Estimates from a network trained on simulations.

CdGeAsP in I212121, Mo on Ge's site, in the growth that favours it most; ML-r2SCAN with HSE06 band edges (remark: further charges may be stable); formation energy with Fermi level in mid gap 2.4 eV
CdMgTe₂ in P4̄m2, substitutional Bi on the Te site; an ML model of the study of a defect (r2SCAN+rVV10, against HSE06's band edges) (remark: further charges may be stable); defect's formation energy in mid-gap, under the growth that favours it 1.3 eV